ML-DFT (r2SCAN) gives Y2Zn4InGe3 [P-4m2] a R(633 nm) of 59.4 %. ML-DFT (r2SCAN) gives TaMoGaN [P-3m1] a R(633 nm) of 54.2 %. ML-DFT (r2SCAN) predicts that ZrCoPt2 [I4/mmm, tetragonal] has a R(633 nm) of 52.7 %. ML-DFT (r2SCAN) predicts that CaRh2Zn3 [P6/mmm, hexagonal] has a R(633 nm) of 52.4 %. ML-DFT (r2SCAN) gives SrNi2Ga2Nb [P4/mmm, tetragonal] a R(633 nm) of 51.1 %. ML-DFT (r2SCAN) gives Mn17Co10GeSi8 [I4/mmm, tetragonal] a R(633 nm) of 49.2 %. ML-DFT (r2SCAN) gives CoAuGa4 [P4/mmm, tetragonal] a R(633 nm) of 53.7 %. ML-DFT (r2SCAN) gives ScTiCu10TeS [R3, rhombohedral] a R(633 nm) of 55.1 %.